Estimated by a model fitted to DFT

Compound & Method & Remark & Result \\
\hline
cubic CsBr(110)/hexagonal CrSi$_2$(10$\bar{1}$0) & ML-predicted r²SCAN+rVV10 & - & work of separation per unit area 1.04 J/m² \\
rock salt-structured HfC(110)/Cr(110) interface & ML-predicted r²SCAN+rVV10 & this method has passed no lab check, and failed one on pairs that react & interface separation energy 4.77 J/m² \\
Cmcm YGe3(021) on Pm-3m PdCu3(100) & ML-predicted r²SCAN+rVV10 & - & work of separation per unit area 2.69 J/m² \\
P6/mmm BaAg5(10-10) on I4122 CdAs2(110) & ML-predicted r²SCAN+rVV10 & this method failed a lab check: work of separation & work of separation per unit area 1.42 J/m² \\
cubic CoSi(100)/tetragonal Sr$_3$Ti$_2$O$_7$(001) & ML-predicted r²SCAN+rVV10 & this method failed a lab check: work of separation & work of separation per unit area 1.06 J/m² \\
cubic NaCl(100)/cubic FeS$_2$(100) & ML-predicted r²SCAN+rVV10 & - & work of separation per unit area 0.5 J/m² \\
Fd-3m ScNi2(111) on Fm-3m SrS(100) & ML-predicted r²SCAN+rVV10 & this method failed a lab check: work of separation & work of separation per unit area 1.24 J/m² \\
hexagonal Ru(0001)/tetragonal Hf$_2$Si(001) & ML-predicted r²SCAN+rVV10 & - & work of separation per unit area 5.11 J/m² \\
P4/mmm TiAl(110) on P63/mmc Ti(0001) & ML-predicted r²SCAN+rVV10 & - & work of separation per unit area 3.86 J/m² \\
ζ-Fe2N-type W$_2$C(010)/tetragonal MoSi$_2$(001) & ML-predicted r²SCAN+rVV10 & - & work of separation per unit area 4.33 J/m² \\
orthorhombic Sc$_2$S$_3$(001)/orthorhombic perovskite GdGaO$_3$(100) & ML-predicted r²SCAN+rVV10 & - & work of separation per unit area 1.42 J/m² \\
cubic ZrRu(100)/tetragonal Nb$_5$Se$_4$(110) & ML-predicted r²SCAN+rVV10 & - & work of separation per unit area 2.68 J/m² \\
trigonal Sb$_2$Te(0001)/cubic AuZn(110) & ML-predicted r²SCAN+rVV10 & - & work of separation per unit area 0.81 J/m² \\
ZrO2-ended cubic perovskite-structured BaZrO$_3$(001)/Be(0001) interface & ML-predicted r²SCAN+rVV10 & this method failed a lab check: a work of adhesion's change between two substrates & interface separation energy 0.94 J/m² \\
B2 ThTe(110)/tetragonal SnO$_2$(110) & ML-predicted r²SCAN+rVV10 & this method failed a lab check: work of separation & work of separation per unit area 2.59 J/m² \\
Im-3m W(110) on Cmc21 Cs2Se3(010) & ML-predicted r²SCAN+rVV10 & this method failed a lab check: work of separation & work of separation per unit area 1.89 J/m² \\
Sr-ended orthorhombic perovskite-structured SrZrO$_3$(101)/Os(0001) interface & ML-predicted r²SCAN+rVV10 & this method failed a lab check: a work of adhesion's change between two substrates & interface separation energy 0.92 J/m² \\
cubic ZnTe(100)/cubic CsAu(100) & ML-predicted r²SCAN+rVV10 & - & work of separation per unit area 1.19 J/m² \\
R-3m RbTmO2(0001) on R-3m Ba3As2O8(0001) & ML-predicted r²SCAN+rVV10 & - & work of separation per unit area 0.57 J/m² \\
tetragonal Y$_2$Ge$_2$O$_7$(001)/monoclinic HgCdO$_2$(11$\bar{1}$) & ML-predicted r²SCAN+rVV10 & - & work of separation per unit area 1.3 J/m² \\
trigonal Er$_2$O$_2$Se(01$\bar{1}$1)/cubic Si(100) & ML-predicted r²SCAN+rVV10 & - & work of separation per unit area 1.44 J/m² \\
H-phase Ti$_2$AlN(0001)/trigonal BeF$_2$(10$\bar{1}$0) & ML-predicted r²SCAN+rVV10 & this method failed a lab check: work of separation & work of separation per unit area 1.46 J/m² \\
cubic PdCu$_3$(100)/TiAl3-type NbGa$_3$(101) & ML-predicted r²SCAN+rVV10 & - & work of separation per unit area 3.25 J/m² \\
orthorhombic GeS(100)/tetragonal RbAlF$_4$(111) & ML-predicted r²SCAN+rVV10 & - & work of separation per unit area 0.26 J/m² \\
rock salt-structured ZrC(001)/Al(111) interface & ML-predicted r²SCAN+rVV10 & this method has passed no lab check, and failed one on pairs that react & interface separation energy 2.18 J/m² \\
hexagonal MoSe$_2$(0001)/orthorhombic BiNbO$_4$(010) & ML-predicted r²SCAN+rVV10 & - & work of separation per unit area 0.27 J/m² \\
orthorhombic GdAlO$_3$(001)/cubic CeO$_2$(110) & ML-predicted r²SCAN+rVV10 & - & work of separation per unit area 2.14 J/m² \\
tetragonal Ga$_2$Te$_5$(101)/cubic RbF(100) & ML-predicted r²SCAN+rVV10 & - & work of separation per unit area 0.21 J/m² \\
cuprite Cu$_2$O(111)/spinel ZnRh$_2$O$_4$(111) & ML-predicted r²SCAN+rVV10 & - & work of separation per unit area 1.68 J/m² \\
P-3m1 TiTe2(0001) on R-3m RbTmO2(10-14) & ML-predicted r²SCAN+rVV10 & this method failed a lab check: work of separation & work of separation per unit area 0.39 J/m² \\
cubic ScSb(100)/tetragonal Ba$_2$CaWO$_6$(110) & ML-predicted r²SCAN+rVV10 & this method failed a lab check: work of separation & work of separation per unit area 1.4 J/m² \\
tetragonal FePd(101)/hexagonal Zr$_5$Al$_3$C(0001) & ML-predicted r²SCAN+rVV10 & - & work of separation per unit area 3.53 J/m² \\